O19 Ta6 Te2 (space group No. 176), N incorporated on the Te sublattice (N<sub>Te</sub>), in the growth environment that most promotes this defect by ML-r2SCAN+rVV10 with HSE06 band edges (remark: further charges may be stable) → formation energy at the VBM for charge state 0 3.26 eV
ZnO (space group P63mc), Li on Zn's site, in the growth that favours it most by ML-r2SCAN with HSE06 band edges (remark: further charges may be stable) → formation energy at the VBM for charge state 0 1.72 eV
As2 Be1 Si1 (space group No. 122), Na incorporated on the Be sublattice (Na<sub>Be</sub>), in the growth environment that most promotes this defect by ML-r2SCAN with HSE06 band edges (remark: further charges may be stable) → formation energy at the VBM for charge state 0 2.48 eV
Mg6 O8 Ti1 (space group No. 225), Se incorporated on the O sublattice (Se<sub>O</sub>), in the growth environment that most promotes this defect by ML-r2SCAN with HSE06 band edges (remark: further charges may be stable) → formation energy at the VBM for charge state 0 2.42 eV
B4 Ni1 O7 (space group No. 63), H in an interstitial position (H<sub>i</sub>), in the growth environment that most promotes this defect by ML-r2SCAN with HSE06 band edges (remark: further charges may be stable) → formation energy at the VBM for charge state 0 2.85 eV
In3AlSb4 (space group I-42m), O on Sb's site, in the growth that favours it most by ML-r2SCAN+rVV10 with HSE06 band edges (remark: further charges may be stable) → formation energy at the VBM for charge state 0 3.83 eV
Ca2Mg2GeSi (space group P4mm), Mn on Ca's site, in the growth that favours it most by ML-r2SCAN with HSE06 band edges (remark: further charges may be stable) → formation energy at the VBM for charge state 0 0.91 eV
Ga1 O6 Sb1 Sr2 (space group No. 87), Ho incorporated on the Sr sublattice (Ho<sub>Sr</sub>), in the growth environment that most promotes this defect by ML-r2SCAN with HSE06 band edges (remark: further charges may be stable) → formation energy at the VBM for charge state 0 1.74 eV
B2 Se3 (space group No. 14), H in an interstitial position (H<sub>i</sub>), in the growth environment that most promotes this defect by ML-r2SCAN+rVV10 with HSE06 band edges (remark: further charges may be stable) → formation energy at the VBM for charge state 0 1.73 eV
half-Heusler YNiSb, Ge incorporated on the Sb sublattice (Ge<sub>Sb</sub>), in the growth environment that most promotes this defect by ML-r2SCAN with HSE06 band edges (remark: further charges may be stable) → formation energy at the VBM for charge state 0 0.58 eV
Co2 Nb1 Si2 V1 (space group No. 6), Nb vacancy (Vac<sub>Nb</sub>), in the growth environment that most promotes this defect by ML-r2SCAN with HSE06 band edges (remark: further charges may be stable) → formation energy at the VBM for charge state 0 3.14 eV
Mg5BeO6 (space group C2/m), Zr on Be's site, in the growth that favours it most by ML-r2SCAN with HSE06 band edges (remark: further charges may be stable) → formation energy at the VBM for charge state 0 4.74 eV